PaNbAg (space group P-62m, No. 189), neutral vacant Ag site (VAg), in the silver-rich limit
functional: ML-r²SCAN
E_f: 1.41 eV